Estimated by a model fitted to DFT

TaN (10-10) [P-62m]/MnTiO3 (0001) [R-3] stack by estimated r²SCAN+rVV10 (remark: this method failed a lab check: work of separation) => ideal work of separation 2.68 J/m^2
Co2Si (001) [Pnma]/RuAl (100) [Pm-3m] stack by estimated r²SCAN+rVV10 => ideal work of separation 5 J/m^2
Zn (0001)–Si-ended La2SiO5 (010) (X1 oxyorthosilicate structure) interface by estimated r²SCAN+rVV10 (remark: this method failed a lab check: a work of adhesion's change between two substrates) => ideal work of separation 0.51 J/m^2
MgPd (100) [Pm-3m]/Ti3AlC (100) [Pm-3m] stack by estimated r²SCAN+rVV10 => ideal work of separation 3.54 J/m^2
P213 CoSi(100) on Pna21 ZnCl2(100) by estimated r²SCAN+rVV10 (remark: this method failed a lab check: work of separation) => ideal work of separation 0.89 J/m^2
Mo (110) [Im-3m]/YFeO3 (100) [Pnma] stack by estimated r²SCAN+rVV10 (remark: this method failed a lab check: work of separation) => ideal work of separation 2.63 J/m^2
RbHgF3 (110) [Pm-3m]/GaN (110) [F-43m] stack by estimated r²SCAN+rVV10 => ideal work of separation 2.23 J/m^2
CuAl (11-2) [C2/m]/Nb2Se3 (10-1) [P21/m] stack by estimated r²SCAN+rVV10 => ideal work of separation 1.01 J/m^2
YIr2 (111) [Fd-3m]/YbIn (100) [Pm-3m] stack by estimated r²SCAN+rVV10 => ideal work of separation 3.1 J/m^2
Ru (0001)–Sr2TiO4 (001) (K2NiF4 structure) interface by estimated r²SCAN+rVV10 (remark: this method failed a lab check: a work of adhesion's change between two substrates) => ideal work of separation 1.01 J/m^2
TaP (001) [I41md]/NbAs (101) [I41md] stack by estimated r²SCAN+rVV10 => ideal work of separation 4.21 J/m^2
Im-3m V(110) on Pm-3m HfRu(110) by estimated r²SCAN+rVV10 => ideal work of separation 4.66 J/m^2
Mo2C (010) [Pbcn]/Ca2V2O7 (101) [P-1] stack by estimated r²SCAN+rVV10 (remark: this method failed a lab check: work of separation) => ideal work of separation 1.89 J/m^2
Fd-3m LaNi2(100) on F-43m AlAs(100) by estimated r²SCAN+rVV10 (remark: this method failed a lab check: work of separation) => ideal work of separation 2.49 J/m^2
Be (0001) [P63/mmc]/LaZn5 (11-21) [P6/mmm] stack by estimated r²SCAN+rVV10 => ideal work of separation 2.38 J/m^2
Gd2BiO2 (101) [I4/mmm]/Nb3B2 (110) [P4/mbm] stack by estimated r²SCAN+rVV10 => ideal work of separation 2.65 J/m^2
NbRh3 (100) [Pm-3m]/YSi2 (101) [I41/amd] stack by estimated r²SCAN+rVV10 => ideal work of separation 4.7 J/m^2
ScSi (010) [Cmcm]/ZrTe5 (010) [Cmcm] stack by estimated r²SCAN+rVV10 => ideal work of separation 1.06 J/m^2
La(001) on LaB6(111) (calcium hexaboride structure) by estimated r²SCAN+rVV10 (remark: this method has passed no lab check, and failed one on pairs that react) => ideal work of separation 2.01 J/m^2
HfW2 (111) [Fd-3m]/HfH2 (101) [I4/mmm] stack by estimated r²SCAN+rVV10 => ideal work of separation 4.09 J/m^2
Tl2PtCl6 (110) [Fm-3m]/SiO2 (01-11) [P3221] stack by estimated r²SCAN+rVV10 => ideal work of separation 0.35 J/m^2
Ba2ZnN2 (001) [I4/mmm]/YF3 (010) [Pnma] stack by estimated r²SCAN+rVV10 => ideal work of separation 0.54 J/m^2
Fm-3m Cu(110) on Fm-3m AgCl(110) by estimated r²SCAN+rVV10 (remark: this method failed a lab check: work of separation) => ideal work of separation 1.74 J/m^2
Ta4AlC3 (0001) [P63/mmc]/Sr (10-11) [P63/mmc] stack by estimated r²SCAN+rVV10 => ideal work of separation 2.01 J/m^2
ScAl3 (111) [Pm-3m]/CaCO3 (0001) [R-3c] stack by estimated r²SCAN+rVV10 (remark: this method failed a lab check: work of separation) => ideal work of separation 0.75 J/m^2
HfH2 (101) [I4/mmm]/CuGaSe2 (103) [I-42d] stack by estimated r²SCAN+rVV10 (remark: this method failed a lab check: work of separation) => ideal work of separation 1.46 J/m^2
Ti (0001)–Al2O3 (100) (β-gallia structure) interface by estimated r²SCAN+rVV10 (remark: this method failed a lab check: a work of adhesion's change between two substrates) => ideal work of separation 1.28 J/m^2
Rh (100) [Fm-3m]/Al (111) [Fm-3m] stack by estimated r²SCAN+rVV10 => ideal work of separation 5.5 J/m^2
ScGe (010) [Cmcm]/KN3 (001) [I4/mcm] stack by estimated r²SCAN+rVV10 (remark: this method failed a lab check: work of separation) => ideal work of separation 0.71 J/m^2
MoB (001) [I41/amd]/TiSi (001) [Pnma] stack by estimated r²SCAN+rVV10 => ideal work of separation 3.25 J/m^2
Pd3Sn (111) [Pm-3m]/LiNbO2 (0001) [P63/mmc] stack by estimated r²SCAN+rVV10 (remark: this method failed a lab check: work of separation) => ideal work of separation 1.18 J/m^2
TiB2 (0001) [P6/mmm]/CuGaSe2 (110) [I-42d] stack by estimated r²SCAN+rVV10 (remark: this method failed a lab check: work of separation) => ideal work of separation 3.15 J/m^2